Every entry in this file is a machine-learned estimate of what the listed functional would return, not a calculated or measured result. Some random noise has been added.

The predicted segregation energy (minimum dopant energy over interface sites minus its energy within the semiconductor) for magnesium on the Si sublattice at the interface that SiGe(100) forms with Sc3Si5 (remark: an idealized interface), using surrogate r²SCAN, is -1.8 eV.
Question: For a layer of cobalt(0001) on a substrate of sinoite-type disilicon dinitride oxide (110) with a sheet density of 9.2e14 chlorine atoms per cm² sandwiched between them (remark: this method failed its lab check), what is the work of separation (relaxed separated slabs minus the joined interface, per unit area, with the impurity on its preferred side) in surrogate r²SCAN+rVV10? Answer: 0.66 J m-2.
For C on P's site next to interstitial B in zinc-blende GaP (F-43m), the binding energy of the complex for neutral pair from neutral constituents (positive = bound) expected from surrogate HSE06 is 3.58 eV.
Evaluating the pairing energy (isolated defects minus complex) for neutral pair from neutral constituents for a Co–F defect pair (Co_In–F_i) in ZB InP with surrogate HSE06 gives about 0.68 eV.
In the case of bismuth occupying one Ge site at the nickel germanide/germanium(111) interface (remark: an idealized interface), the segregation energy (best interface site versus semiconductor bulk, negative values favour pile-up) from surrogate r²SCAN is -1.0 eV.
Checked the surrogate HSE06 vacancy-dopant cluster binding energy (amount by which the neutral cluster lies below all its isolated neutral parts) for the ZnN3V complex in Si-I and got 9.1 eV.
Question: For the indium(101)/wurtzite-type zinc oxide (11-20) interface after the addition of 7.8 atoms/nm² of carbon (remark: this method failed a lab check: a work of adhesion's change between two substrates), what is the film-substrate work of separation (including relaxation, with the impurity remaining on the surface where it is more stable) in surrogate r²SCAN+rVV10? Answer: 0.4 J m-2.
Going by surrogate r²SCAN+rVV10, the relaxed separation energy per unit area for the iridium(111)/ruthenium diboride-type osmium diboride (210) stack with carbon at a dose of 6.3e14 cm^-2 between the layers (remark: this method has passed no lab check, and failed one on pairs that react) should be about 3.1 J m-2.
The surrogate HSE06 prediction for the E_bind (> 0 is attractive) for neutral pair from neutral constituents of the complex formed by substitutional Si and interstitial Ru in α-Ge is 0.3 eV.
In surrogate HSE06, the E_bind (energy released on pairing) for neutral defects associated with a pair made of Co at an interstitial site and P at the Ge position in zinc blende SiGe (long-range-ordered alloy) is 0.5 eV.
Note that the surrogate HSE06 interstitial-to-cluster binding energy for a vacancy with two Be on neighbouring lattice sites in diamond cubic Si (Fd3̄m) after capturing chromium at an interstitial site (remark: all defects neutral) is 1.89 eV.
Surrogate HSE06 predicts the neutral-interstitial binding energy for an interstitial hydrogen atom held at a cluster of one Al substituted next to a vacancy in diamond cubic Si (Fd-3m) to be 2.29 eV.
